These calculated values have been blurred a little, so none is exact

monoclinic ZrO2 (P21/c), La on Zr's site next to Mg on Zr's site
functional: approximate HSE06 hybrid DFT
complex binding energy (EF at midgap, energy cost of separating the pair): -0.42 eV

theta-Al2O3 (C2/m), complex of substitutional silicon on the aluminum site and an oxygen monovacancy
functional: approximate HSE06 hybrid DFT
complex binding energy (Si_Al^{•} + V_O^{×} → (Si_Al-V_O)^{•}, energy cost of separating the pair): 0.46 eV